CaPt4Sn2 (I4/mcm), (310) surface by ML-r2SCAN → WF 4.28 eV